Surrogate-model predictions

According to estimated r2SCAN+rVV10, CuS2(100) (Pa-3) on top of SrBi2O4(100) (C2/m) (remark: this method failed a lab check: work of separation) has a work of separation of 0.3 J/m².

At the estimated r2SCAN+rVV10 level, Si(100) (Fd-3m) on top of AgAuF4(100) (I4/mcm) shows a work of separation of 3.9 J/m².

At the estimated r2SCAN+rVV10 level, NiAl(110) (Pm-3m) on top of Ge(110) (Fd-3m) (remark: this method failed a lab check: work of separation) shows a work of separation of 2.1 J/m².

According to estimated r2SCAN+rVV10, HgF2(110) (Fm-3m) on top of SrZrO3(010) (Pnma) has a work of separation of 1.8 J/m².

According to estimated r2SCAN+rVV10, NaF(100) (Fm-3m) on top of PrN(100) (Fm-3m) has a work of separation of 0.4 J/m².

At the estimated r2SCAN+rVV10 level, Ir2Si(010) (Pnma) on top of NbC(100) (Fm-3m) shows a work of separation of 3.1 J/m².

At the estimated r2SCAN+rVV10 level, Pm-3m SrTl(110) on Cmc21 BaMgF4(010) (remark: this method failed a lab check: work of separation) shows a work of separation of 0.8 J/m².

According to estimated r2SCAN+rVV10, Fd-3m YPt2(110) on I4/mcm Mo5Si3(110) has a work of separation of 3.8 J/m².

At the estimated r2SCAN+rVV10 level, R-3m Bi2GeTe4(0001) on F-43m ZnS(111)B shows a work of separation of 0.3 J/m².

According to estimated r2SCAN+rVV10, R-3m Bi4Te3(10-14) on Pnma PbCl2(001) has a work of separation of 0.3 J/m².

At the estimated r2SCAN+rVV10 level, VTc(110) (Pm-3m) on top of HfSi2(010) (Cmcm) shows a work of separation of 4.8 J/m².

At the estimated r2SCAN+rVV10 level, Ni3P(110) (I-4) on top of ThGe(100) (Fm-3m) shows a work of separation of 2.6 J/m².

At the estimated r2SCAN+rVV10 level, Nb(110) (Im-3m) on top of SrNb4O6(001) (P4/mmm) shows a work of separation of 2.1 J/m².

At the estimated r2SCAN+rVV10 level, Ta-ended Ta2N(0001) with a La(111) overlayer (remark: this method has passed no lab check, and failed one on pairs that react) shows a work of separation of 3.2 J/m².

According to estimated r2SCAN+rVV10, BN(0001) (P63/mmc) on top of Ba2ZrO4(001) (I4/mmm) has a work of separation of 0.5 J/m².

According to estimated r2SCAN+rVV10, Ti8Se3(20-1) (C2/m) on top of TaC(100) (Fm-3m) has a work of separation of 3.5 J/m².

At the estimated r2SCAN+rVV10 level, Ca3SiO(110) (Pnma) on top of Pb3O4(110) (Pbam) shows a work of separation of 1.6 J/m².

According to estimated r2SCAN+rVV10, MgWO4(110) (P2/c) on top of TeO2(100) (P41212) has a work of separation of 1 J/m².

At the estimated r2SCAN+rVV10 level, Ni2Ge(001) (Pnma) on top of NaLuS2(10-14) (R-3m) (remark: this method failed a lab check: work of separation) shows a work of separation of 1.7 J/m².

According to estimated r2SCAN+rVV10, TbHg(110) (Pm-3m) on top of GeTe(11-20) (R3m) (remark: this method failed a lab check: work of separation) has a work of separation of 1.6 J/m².

According to estimated r2SCAN+rVV10, Pm-3m TbZn(100) on Pm-3m FeRh(111) has a work of separation of 3.9 J/m².

At the estimated r2SCAN+rVV10 level, graphite-structured C(0001) with an Ag(001) overlayer (remark: this method failed its lab check) shows a work of separation of 0.5 J/m².

At the estimated r2SCAN+rVV10 level, Cu2GeTe3(010) (Imm2) on top of YbIn(110) (Pm-3m) shows a work of separation of 1.3 J/m².

At the estimated r2SCAN+rVV10 level, BaWO4(001) (I41/a) on top of BaTiO3(100) (P4mm) shows a work of separation of 1.2 J/m².